Surrogate-model predictions

| compound | symmetry | case | theory | remark | result |
|---|---|---|---|---|---|
| monoclinic HZO (HfZrO$_4$) | Pc, no. 7 | vacancy–B complex (VHf–BHf), atomically ordered alloy | ML-estimated HSE06 | shallow levels aren't counted | ε(0/-) − E$_v$ 1.27 eV |
| α-Al2O3 | R-3c | As on O's site next to interstitial Ni | ML-estimated HSE06 | shallow levels aren't counted | ε(3+/2+) − E$_v$ 1.75 eV |
| monoclinic IGZO (InGaZnO$_4$) | P2/m, no. 10 | vacancy–Ge complex (VO–GeIn), atomically ordered alloy | surrogate HSE06 | shallow levels aren't counted | ε(3+/+) − E$_v$ 2.32 eV |
| monoclinic hafnia | P2$_1$/c, no. 14 | N–Be complex (N$_{\mathrm{i}}$–Be$_{\mathrm{i}}$) | ML-HSE06 | shallow levels aren't counted | ε(+/-) − E$_v$ 3.1 eV |